Calculated results with some random noise added

1. cubic BN, diffusing Pd interstitials, q = 0: approximate r2SCAN energy barrier for diffusion (excluding formation) (in all three dimensions) 1.79 eV